# ML estimates for materials that may not exist (not simulated directly)

La2Zr3Rh in Fmmm by ML-r²SCAN → elastic constant (C44) 23 GPa
RuAl(110) on MoN-ended MoN(11−20) (δ-MoN structure) by ML-r2SCAN+rVV10 (remark: this method failed a lab check) → contact angle 64 degrees